Surrogate-model predictions

CuInTe$_{2}$(001) deposited on Sr$_{2}$ZnN$_{2}$(001) was studied in ML-r2SCAN+rVV10, where its work per unit area to separate the interface into two free surfaces equals 0.56 J/m².
I4/mcm Hf2Ge(211) on P63/mmc Lu(10-11) was studied in ML-r2SCAN+rVV10, where its work per unit area to separate the interface into two free surfaces equals 3.04 J/m².
Within ML-r2SCAN+rVV10, Nb$_{3}$Ge(100) deposited on Tm(10-10) is found to have a work per unit area to separate the interface into two free surfaces of 3.18 J/m².
WSe$_{2}$(0001) deposited on Sr$_{4}$P$_{2}$O(001) was studied in ML-r2SCAN+rVV10, where its work per unit area to separate the interface into two free surfaces equals 0.49 J/m².
P4/mmm CuAu(001) on P-3m1 Mg3Sb2(10-11) was studied in ML-r2SCAN+rVV10 (remark: this method failed a lab check: work of separation), where its work per unit area to separate the interface into two free surfaces equals 1.95 J/m².
Within ML-r2SCAN+rVV10, Fm-3m PaAs(100) on C2/m Al2O3(100) (remark: this method failed a lab check: work of separation) is found to have a work per unit area to separate the interface into two free surfaces of 0.62 J/m².
Zr(0001) deposited on Ni$_{2}$In$_{3}$(10-10) was studied in ML-r2SCAN+rVV10, where its work per unit area to separate the interface into two free surfaces equals 3.32 J/m².
Within ML-r2SCAN+rVV10, the Y-ended YB$_{2}$(0001) (aluminium diboride structure)/Ag(001) interface (remark: this method has passed no lab check, and failed one on pairs that react) is found to have a reversible work per unit area to separate the interface into two free surfaces of 2.44 J/m².